Estimates, from a fitted model

For each compound: ML-estimated thermal conductivity [W/(m K)]; ML-estimated compression modulus [GPa]
Ti0.9Ir0.1O2 [Pbca, orthorhombic] 4.2 204
Dy1.99Tb0.01Ti2O7 [Fd-3m, cubic] 2.0 202
Rb3Li3Ga6Pd2Se16 1.0 25.1
Ga2SiAgS6 [R3, rhombohedral] 0.8 42.2
Ba2.958Mn0.003Fe0.099Ga0.194Al1.746Si3O12 2.7 98
Lu3Ga5O12 7.4 183
Gd3Nd3Cl4 4.2 45.4
BAsSe4 2.5 17.7
Ge3Se5 2.4 18.9
AlAuSe2 1.1 56
Cu3NbS2.05Se1.95 2.9 42.3
Ca4CeAs12 1.2 52
Al5Bi3O12 5.4 121
Y2IrO5 [C2/c, monoclinic] 4.3 159
Gd3Zn5O12 4.1 137
Li2YLu0.8Er0.2F8 3.9 84